Estimates from a network trained on simulations for possibly hypothetical materials (not first-principles results)

With ML-r²SCAN, we obtain for a film of Pt3Cr on a-Al2O3 (remark: a learned potential made the glass; this method failed a lab check) an effective work function of the metal on the dielectric of 5.1 eV. With ML-r²SCAN, we obtain for a film of crystalline ReNb on a-ZrO2 (remark: a learned potential made the glass; this method failed a lab check) an effective work function of the metal on the dielectric of 3.9 eV. With ML-r²SCAN, we obtain for a film of largely disordered TcZr on a-ZrO2 (remark: a learned potential made the glass; this method failed a lab check) an effective work function of the metal on the dielectric of 3.7 eV. With ML-r²SCAN, we obtain for a film of crystalline Ti3Sb on a-SiO2 (remark: a learned potential made the glass; this method failed a lab check) an effective work function of the metal on the dielectric of 3.9 eV. With ML-r²SCAN, we obtain for a film of Ir3Ni on a-HfSiO4 (remark: a learned potential made the glass; this method failed a lab check) an effective work function of the metal on the dielectric of 5.0 eV. Calculations on a film of Pt3Mn on a-Al2O3 with ML-r²SCAN (remark: a learned potential made the glass; this method failed a lab check) yield an effective work function of the metal on the dielectric of 5.2 eV. Calculations on crystalline HfTa on amorphous HfSiO4 with ML-r²SCAN (remark: a learned potential made the glass; this method failed a lab check) yield an effective work function of the metal on the dielectric of 4.0 eV. With ML-r²SCAN, we obtain for a film of W3Pd on a-ZrO2 (remark: a learned potential made the glass; this method failed a lab check) an effective work function of the metal on the dielectric of 4.2 eV. With ML-r²SCAN, we obtain for a film of LaZr on a-Al2O3 (remark: a learned potential made the glass; this method failed a lab check) an effective work function of the metal on the dielectric of 3.4 eV. Calculations on a film of crystalline MoScC2 on a-ZrO2, with 4.5 interfacial O atoms per nm² with ML-r²SCAN (remark: a learned potential made the glass; this method failed a lab check) yield an effective work function of the metal on the dielectric of 3.7 eV. With ML-r²SCAN, we obtain for Pt3Ni on amorphous Al2O3 with 7 O/nm² between them (remark: a learned potential made the glass; this method failed a lab check) an effective work function of the metal on the dielectric of 6.5 eV. Calculations on Ir3Mo on amorphous HfSiO4 with ML-r²SCAN (remark: a learned potential made the glass; this method failed a lab check) yield an effective work function of the metal on the dielectric of 4.8 eV. With ML-r²SCAN, we obtain for a film of PtNi3 on a-Al2O3 (remark: a learned potential made the glass; this method failed a lab check) an effective work function of the metal on the dielectric of 4.7 eV. Calculations on a film of crystalline Ti3Mo on a-ZrO2 with ML-r²SCAN (remark: a learned potential made the glass; this method failed a lab check) yield an effective work function of the metal on the dielectric of 3.6 eV. Calculations on a film of La3Pd on a-HfO2 with ML-r²SCAN (remark: a learned potential made the glass; this method failed a lab check) yield an effective work function of the metal on the dielectric of 3.3 eV. Calculations on CdTc on amorphous ZrO2 with ML-r²SCAN (remark: a learned potential made the glass; this method failed a lab check) yield an effective work function of the metal on the dielectric of 3.9 eV. With ML-r²SCAN, we obtain for largely disordered LuNi on amorphous ZrO2 (remark: a learned potential made the glass; this method failed a lab check) an effective work function of the metal on the dielectric of 3.5 eV. Calculations on a film of Ir3In on a-SiO2 with ML-r²SCAN (remark: a learned potential made the glass; this method failed a lab check) yield an effective work function of the metal on the dielectric of 4.3 eV. Calculations on a film of Cd3W on a-Al2O3 with ML-r²SCAN (remark: a learned potential made the glass; this method failed a lab check) yield an effective work function of the metal on the dielectric of 3.9 eV. Calculations on a film of WSb on a-Al2O3 with ML-r²SCAN (remark: a learned potential made the glass; this method failed a lab check) yield an effective work function of the metal on the dielectric of 4.6 eV. With ML-r²SCAN, we obtain for a film of crystalline Rh on a-ZrO2, with 2 interfacial O atoms per nm² (remark: a learned potential made the glass; this method failed a lab check) an effective work function of the metal on the dielectric of 5.1 eV. With ML-r²SCAN, we obtain for crystalline HfVN2 on amorphous SiO2 (remark: a learned potential made the glass; this method failed a lab check) an effective work function of the metal on the dielectric of 3.3 eV. With ML-r²SCAN, we obtain for a film of largely disordered Mo3Zr on a-ZrO2 (remark: a learned potential made the glass; this method failed a lab check) an effective work function of the metal on the dielectric of 3.8 eV. With ML-r²SCAN, we obtain for a film of crystalline TcAl on a-HfO2 (remark: a learned potential made the glass; this method failed a lab check) an effective work function of the metal on the dielectric of 4.1 eV.